All values below are estimates from a machine-learned model of what the named method would give, not calculations or measurements. Some random noise has been added.

The ML-predicted HSE06 result for the neutral complex binding energy of the C-on-Ge substitution adjacent to the Mn_i defect in SiGe, ordered as zinc blende (the real alloy is random) is 0.8 eV.
The ML-predicted r2SCAN+rVV10 value of the relaxed work of adhesion for an interface holding N at 1/4 monolayer coverage between TiN(001) and WC-ended ζ-Fe2N-type W2C(110) (remark: this method has passed no lab check, and failed one on pairs that react) is 2.0 J/m2.
Note on Bi substituting for Si located at the Si(001)/LaGe boundary (remark: an idealized interface): solute segregation energy (energy with the dopant at its preferred interface site less that with it in the semiconductor) with ML-predicted r2SCAN is -1.8 eV.
Estimated impurity-modified work of separation for an interface holding 2.9e14 N atoms per square centimetre between Co(0001) and PtCoO2(01-12) (delafossite structure) (remark: not checked against measurements) (ML-predicted r2SCAN): 2.1 J/m².
Estimated defect-defect binding energy for the first-neighbour pair formed by one F atom in an interstitial position and an interstitial vanadium atom in GaSb (remark: all defects neutral) (ML-predicted HSE06): about 1.53 eV.
With exchange and correlation described by ML-predicted HSE06, the trap binding energy (last interstitial only, all species neutral, positive if trapped) for Si containing the N interstitial attached to the dopant-decorated vacancy Sb4V is 0.9 eV.
Estimated work of separation for W(110) on X1 oxyorthosilicate-type La2SiO5(-101) with B at an areal density of 11.7 nm^-2 between them (remark: not checked against measurements) (ML-predicted r2SCAN): about 0.7 J/m2.
In ML-predicted HSE06, the binding energy (energy released when two neutral defects form a neutral pair) associated with the first-neighbour pair formed by the Sb-on-O substitution and a single Nb atom replacing Zn in ZnO is 1.96 eV.
Using ML-predicted HSE06, we find that the total association energy (energy released when the vacancy and all dopants come together, all species neutral) for the SbTe3V cluster in Si is 10.2 eV.
The ML-predicted HSE06 data give the pair dissociation energy (energy needed to split the neutral pair into isolated neutral defects) for the 1NN complex of one F atom in an interstitial position with an interstitial Ru atom in hafnon, HfSiO4 as 5.4 eV.
Note that the ML-predicted HSE06 complex binding energy (sum of the two neutral formation energies minus that of the neutral pair) for the Pd_i defect next to substitutional Au in germanium is 1.1 eV.
With ML-predicted HSE06, the neutral-state binding energy for an interstitial Cu atom adjacent to La at a site normally held by Si in silicon is about 2.5 eV.
Note on an overlayer of Ru(0001) on B-type pentoxide-type Ta2O5(100) with F at 0.38 monolayer coverage at the buried interface (remark: this method failed a lab check: a work of adhesion's change between two substrates): relaxed work of separation (cost per unit area of detaching the film, with the impurity on the more favourable face) with ML-predicted r2SCAN+rVV10 is 1.43 J/m2.
Checked the ML-predicted r2SCAN work of separation (relaxed, with the impurity staying on whichever surface gives the lower energy) for the Ir(001)/Na2O(111) (antifluorite structure) junction incorporating S impurities at 5.8e14 cm⁻² (remark: not checked against measurements) and got 0.27 J/m².
Estimated pairing energy (isolated neutral defects minus neutral pair, positive if bound) for the Pd_Ge substitutional defect immediately neighbouring H at an interstitial site in SiGe (F-43m) (ML-predicted HSE06): 1.88 eV.
The predicted interfacial segregation energy (energy at the preferred interface site, taking the semiconductor interior as zero) for the amorphous Ga2O3/Ge(001) heterointerface hosting the C-on-Ge substitution (remark: an idealized interface; a learned potential made the glass), using ML-predicted r2SCAN, is about -1.1 eV.
